Machine-learning estimates, not calculations

| Formula | Theory | Remark | Work of separation [J/m²] |
|---|---|---|---|
| Na(110) on Si-ended W5Si3(110) (W5Si3 structure) | ML-predicted r2SCAN+rVV10 | this method has passed no lab check, and failed one on pairs that react | 1.29 |
| NiSi(001) [Pnma] on top of Pd7Se2(001) [P2_1/c] | ML-predicted r2SCAN+rVV10 | - | 3.38 |
| Pnma SrRuO3(010) on R32 Ni3S2(10-11) | ML-predicted r2SCAN+rVV10 | - | 1.9 |
| Gd2BiO2(101) [I4/mmm] on top of AlAs(110) [F-43m] | ML-predicted r2SCAN+rVV10 | this method failed a lab check: work of separation | 0.95 |
| I4/mmm In(001) on F-43m YNiSb(100) | ML-predicted r2SCAN+rVV10 | this method failed a lab check: work of separation | 1.67 |
| Cmcm HfGe2(021) on P-62m SrAs(10-10) | ML-predicted r2SCAN+rVV10 | this method failed a lab check: work of separation | 1.22 |
| TaRu(110) [P4/mmm] on top of LaMg3(111) [Fm-3m] | ML-predicted r2SCAN+rVV10 | - | 2.72 |
| LaPb3(110) [Pm-3m] on top of Ti3O(10-11) [P-31c] | ML-predicted r2SCAN+rVV10 | - | 2.51 |
| NbIr3(111) [Pm-3m] on top of ZrB2(0001) [P6/mmm] | ML-predicted r2SCAN+rVV10 | - | 6.06 |
| ZnSiO3(110) [C2/c] on top of ZnCN2(110) [I-42d] | ML-predicted r2SCAN+rVV10 | - | 0.85 |
| BaNbO3(111) [Pm-3m] on top of BaAg2(011) [Imma] | ML-predicted r2SCAN+rVV10 | - | 1.33 |
| Pt(111) [Fm-3m] on top of NdCuS2(001) [P2_1/c] | ML-predicted r2SCAN+rVV10 | this method failed a lab check: work of separation | 1.93 |
| SrCl2(110) [Fm-3m] on top of IrAs3(110) [Im-3] | ML-predicted r2SCAN+rVV10 | - | 0.62 |
| Cu3Au(110) [Pm-3m] on top of MoO2(10-1) [P2_1/c] | ML-predicted r2SCAN+rVV10 | - | 1.26 |
| Sb2S3(101) [Pnma] on top of SiS2(010) [Ibam] | ML-predicted r2SCAN+rVV10 | - | 0.15 |
| Cu3Au(100) [Pm-3m] on top of BaSnO3(100) [Pm-3m] | ML-predicted r2SCAN+rVV10 | this method failed a lab check: work of separation | 1.92 |
| Nb3Pt(100) [Pm-3n] on top of Zr3Te(110) [I-4] | ML-predicted r2SCAN+rVV10 | - | 4.28 |
| Pm-3m VIr3(100) on Ibam SiS2(010) | ML-predicted r2SCAN+rVV10 | this method failed a lab check: work of separation | 2.77 |
| Pm-3m ScPt3(100) on R-3m NaHoS2(0001) | ML-predicted r2SCAN+rVV10 | this method failed a lab check: work of separation | 0.97 |
| ZrRh3(100) [Pm-3m] on top of CdZnTe2(001) [P-4m2] [zincblende (100)] | ML-predicted r2SCAN+rVV10 | this method failed a lab check: work of separation | 2.15 |
| Tm(10-11) [P6_3/mmc] on top of Ni3Sn4(100) [C2/m] | ML-predicted r2SCAN+rVV10 | - | 3.38 |
| Cu6Sn5(001) [C2/c] on top of V(100) [Im-3m] | ML-predicted r2SCAN+rVV10 | - | 3.43 |
| TaB2(10-11) [P6/mmm] on top of Ag(100) [Fm-3m] | ML-predicted r2SCAN+rVV10 | - | 2.17 |
| Fm-3m BaO(100) on Pna21 ZnCl2(010) | ML-predicted r2SCAN+rVV10 | - | 0.78 |